Values estimated by a neural network for possibly hypothetical materials (not calculations):

Q: What does ML-HSE06 with spin–orbit coupling give for the Al<sub>0.625</sub>Ga<sub>0.375</sub>As<sub>0.375</sub>Sb<sub>0.625</sub>/Al<sub>0.125</sub>Ga<sub>0.875</sub>As<sub>0.25</sub>Sb<sub>0.75</sub> interface on a (110) GaSb substrate (remark: this method failed a lab check)?
A: The valence band offset E<sub>v</sub>(Al<sub>0.625</sub>Ga<sub>0.375</sub>As<sub>0.375</sub>Sb<sub>0.625</sub>) − E<sub>v</sub>(Al<sub>0.125</sub>Ga<sub>0.875</sub>As<sub>0.25</sub>Sb<sub>0.75</sub>) is -0.27 eV.

Q: What does ML-HSE06 with spin–orbit coupling give for the In<sub>0.625</sub>Ga<sub>0.375</sub>As<sub>0.9375</sub>Sb<sub>0.0625</sub>/InAs interface on a (001) In<sub>0.25</sub>Al<sub>0.75</sub>As substrate (remark: this method failed a lab check)?
A: The valence band offset E<sub>v</sub>(In<sub>0.625</sub>Ga<sub>0.375</sub>As<sub>0.9375</sub>Sb<sub>0.0625</sub>) − E<sub>v</sub>(InAs) is -0.01 eV.

Q: What does ML-HSE06 with spin–orbit coupling give for the Ge/InAlAs (In content 75%) interface on a (110) Ge substrate (remark: this method failed a lab check)?
A: The valence band offset E<sub>v</sub>(Ge) − E<sub>v</sub>(In<sub>0.75</sub>Al<sub>0.25</sub>As) is 0.38 eV.

Q: What does ML-HSE06 with spin–orbit coupling give for Si/Al0.0625Ga0.9375As on Si(001) (remark: this method failed a lab check)?
A: The valence band offset E<sub>v</sub>(Si) − E<sub>v</sub>(Al<sub>0.0625</sub>Ga<sub>0.9375</sub>As) is -0.48 eV.

Q: What does ML-HSE06 with spin–orbit coupling give for the In<sub>0.125</sub>Al<sub>0.5625</sub>Ga<sub>0.3125</sub>As/In<sub>0.25</sub>Ga<sub>0.75</sub>As<sub>0.375</sub>P<sub>0.625</sub> interface on a (001) In<sub>0.55</sub>Ga<sub>0.45</sub>As substrate (remark: this method failed a lab check)?
A: The valence band offset E<sub>v</sub>(In<sub>0.125</sub>Al<sub>0.5625</sub>Ga<sub>0.3125</sub>As) − E<sub>v</sub>(In<sub>0.25</sub>Ga<sub>0.75</sub>As<sub>0.375</sub>P<sub>0.625</sub>) is -0.14 eV.

Task: estimate the ML-HSE06 with spin–orbit coupling result for the InAsP (P content 75%)/ZnMgTe (Zn content 87.5%) interface on a (001) InP substrate (remark: this method failed a lab check).
Answer: valence band offset E<sub>v</sub>(InAs<sub>0.25</sub>P<sub>0.75</sub>) − E<sub>v</sub>(Zn<sub>0.875</sub>Mg<sub>0.125</sub>Te) -0.33 eV

Q: What does ML-HSE06 with spin–orbit coupling give for the In<sub>0.125</sub>Al<sub>0.6875</sub>Ga<sub>0.1875</sub>As<sub>0.875</sub>P<sub>0.125</sub>/Al<sub>0.6875</sub>Ga<sub>0.3125</sub>As<sub>0.8125</sub>Sb<sub>0.1875</sub> interface on a (001) GaAs substrate (remark: this method failed a lab check)?
A: The valence band offset E<sub>v</sub>(In<sub>0.125</sub>Al<sub>0.6875</sub>Ga<sub>0.1875</sub>As<sub>0.875</sub>P<sub>0.125</sub>) − E<sub>v</sub>(Al<sub>0.6875</sub>Ga<sub>0.3125</sub>As<sub>0.8125</sub>Sb<sub>0.1875</sub>) is -0.38 eV.

Task: estimate the ML-HSE06 with spin–orbit coupling result for the CdSSe (Se content 68.75%)/Al<sub>0.5</sub>Ga<sub>0.5</sub>As<sub>0.125</sub>Sb<sub>0.875</sub> interface on a (110) GaSb substrate (remark: this method failed a lab check).
Answer: valence band offset E<sub>v</sub>(CdS<sub>0.3125</sub>Se<sub>0.6875</sub>) − E<sub>v</sub>(Al<sub>0.5</sub>Ga<sub>0.5</sub>As<sub>0.125</sub>Sb<sub>0.875</sub>) -1.41 eV